Learned estimates of DFT results (not simulated directly)

According to ML-HSE06, the point defect H(i) in Ba4PtS3 (Cmcm) (remark: further charges may be stable) has a donor level (0/1+) above E_v of 1.26 eV.